Task: estimate the ML-r²SCAN result for MnS₃Sr₃ (space group Cmcm) (evaluated at temperature T = 300 K).
Answer: volumetric specific heat at constant volume 1.5 MJ/(m³ K)

Q: What does ML-r²SCAN give for In₇LaY₇ (space group P312)?
A: The imaginary part of the dielectric constant due to interband transitions at 1.5 eV is 32.

Q: What does ML-r²SCAN give for Pd4GaGe3 (space group Pmm2)?
A: The elastic stiffness C12 is 120 GPa.

Task: estimate the ML-r²SCAN result for Eu₃F₁₀K (space group Fm3̄m).
Answer: energy separation to the next valence band of the same spin 0.00 eV

Task: estimate the ML-r²SCAN result for CaGe₂Ir (space group Cmcm).
Answer: elastic stiffness C12 59 GPa

Q: What does ML-r²SCAN give for K3Ag3As2 (space group R-3m)?
A: The hole effective mass including the polaron correction is 1.1 m_e.

Q: What does ML-r2SCAN+rVV10 shifted to the HSE06 gap give for Br₁₂H₃HgRbSr₃ (space group R32)?
A: The birefringence Δn at 589 nm is 0.05.

Q: What does ML-r²SCAN give for AuMg₈Sn₂ (space group Immm)?
A: The unscreened plasma energy (minimum over polarisation directions) is 4.1 eV.

Task: estimate the ML-HSE result for C₁₆H₁₂F₃NO₂ (space group P1̄).
Answer: predicted Eg^dir 3.6 eV

Q: What does ML-r²SCAN give for F₄Na₂Sn (space group C2/m) (evaluated at temperature T = 300 K)?
A: The lattice thermal conductivity along [001] is 1.5 W m-1 K-1.

Q: What does ML-HSE06 + spin-orbit coupling give for the GaP₀.₇₅Sb₀.₂₅/In₀.₁₂₅Ga₀.₈₇₅P heterojunction, coherently strained to (001)-oriented GaAs?
A: The predicted bandgap of GaP₀.₇₅Sb₀.₂₅ is 1.5 eV.

Task: estimate the ML-r2SCAN+rVV10 result for Ca2P2Se6 (space group R-3) (at 300 K).
Answer: lattice thermal conductivity (kL) 2.3 W m-1 K-1

Q: What does ML-HSE06 + spin-orbit coupling give for the In₀.₈₇₅Ga₀.₁₂₅As₀.₈₇₅Sb₀.₁₂₅/GaSb heterojunction, coherently strained to (001)-oriented InP?
A: The predicted bandgap of GaSb is 0.7 eV.

Task: estimate the ML-r²SCAN result for Cs₃La₂NpSe₆ (space group C2/m) (evaluated at temperature T = 300 K).
Answer: lattice thermal conductivity along [001] 1.4 W m-1 K-1

Q: What does ML-r²SCAN give for MgPd₃Si₇ (space group P3)?
A: The rms band velocity at the Fermi level is 5.2 ×10⁵ m/s.

Task: estimate the ML-r²SCAN result for Al₂MgO₈V₃ (space group R3̄m).
Answer: D_calc 4.3 g/cm3